formula & symmetry & method & remark & result \\
\hline
VCrPt6 intermetallic & P-6m2 & ML-r2SCAN & - & elastic constant (C13) 168 GPa \\
LaNi4Rh & Cmmm & ML-r2SCAN & - & least unscreened plasma energy over polarisations 3.61 eV \\
WCo2Au intermetallic & I4/mmm & ML-r2SCAN & - & log moment slope with log volume 2.03 \\
SrPtTeO6 & P312 & ML-r2SCAN & - & Debye temperature of the mean phonon frequency 731 K \\
AuSbO & P21/c & ML-r2SCAN+rVV10 & - & longitudinal sound speed 2.59 km/s \\
sodium calcium hydride (NaCaH3) & Pnma & ML-r2SCAN & - & zero point energy 103 meV/atom \\
Dy2Hf4Re9 intermetallic & I4mm & ML-r2SCAN & - & states at Fermi level 0.79 per eV per atom \\
KCr(SeO4)2 & P-3 & ML-r2SCAN+U & - & mean field temperature 5.1 K \\
lanthanum copper germanide (La5Cu2Ge) & I4/mcm & ML-r2SCAN & - & volume 27.7 Å³/atom \\
a-Ta19.7Si8.8In1.8O69.7 & - & ML-r2SCAN+rVV10 & a learned potential made the glass & mean bond length 1.884 Å \\
C2H8BiGeAsS4 & P21 & ML-r2SCAN+rVV10 & - & formation energy with spin-orbit coupling -0.23 eV/atom \\
Y3Mg11Zn4Ag15 & C2 & ML-r2SCAN & - & permittivity at 633 nm (ε2) 11.1 \\